Estimated by a model fitted to DFT

ML-estimated r²SCAN+rVV10 predicts that a film of tetragonal CdGeAs2(110) on monoclinic HgCdO2(100) has a work of separation of 0.9 J/m². ML-estimated r²SCAN+rVV10 predicts that a film of cubic LuPd(110) on perovskite LaLuO3(001) (remark: this method failed a lab check: work of separation) has a work of separation of 2.1 J/m². ML-estimated r²SCAN+rVV10 gives a film of pyrochlore Bi2Ir2O7(110) on δ-Ni2Si(001) a work of separation of 3.3 J/m². ML-estimated r²SCAN+rVV10 gives a film of perovskite Ti3AlC(100) on cubic KCl(100) (remark: this method failed a lab check: work of separation) a work of separation of 0.4 J/m². ML-estimated r²SCAN+rVV10 gives a film of tetragonal Nb4N5(001) on cubic Ca3SnO(100) (remark: this method failed a lab check: work of separation) a work of separation of 1.5 J/m². ML-estimated r²SCAN+rVV10 predicts that Im-3m Li(110) on P63/mmc ZrNi3(0001) has a work of separation of 2.2 J/m². ML-estimated r²SCAN+rVV10 gives P63/mmc V2GaC(0001) on Fm-3m HfB12(110) a work of separation of 5.2 J/m². ML-estimated r²SCAN+rVV10 predicts that a film of fcc Ag(111) on orthorhombic BaZnF4(110) (remark: this method failed a lab check: work of separation) has a work of separation of 0.4 J/m². ML-estimated r²SCAN+rVV10 predicts that P42/mnm SnO2(100) on Fm-3m CeO2(111) has a work of separation of 1.5 J/m². ML-estimated r²SCAN+rVV10 predicts that a film of Sb(0001) on Si-terminated RuSi(111) (remark: this method has passed no lab check, and failed one on pairs that react) has a work of separation of 0.8 J/m². ML-estimated r²SCAN+rVV10 predicts that a film of tetragonal Fe2B(001) on orthorhombic Ba2ZnSb2(010) (remark: this method failed a lab check: work of separation) has a work of separation of 1.4 J/m². ML-estimated r²SCAN+rVV10 gives a film of C15 YRh2(100) on cubic RbI(100) (remark: this method failed a lab check: work of separation) a work of separation of 0.8 J/m².